# Machine-learning estimates for real and hypothetical materials (not calculations)

[ML-r2SCAN+rVV10 with HSE06 band edges] P3121 BiPO4(10-10) on P63/mmc InSe(0001): Ec(BiPO4) - Ec(InSe) = 1.27 eV
[ML-r2SCAN meta-GGA] CuZr2Sc (P4mm): interband contribution to ε2 at 0.5 eV = 79
[ML-r2SCAN meta-GGA] RhMg2As (Amm2): elastic constant C13 = 55 GPa
[ML-r2SCAN meta-GGA] InY3S6 (R3): elastic constant C33 = 110 GPa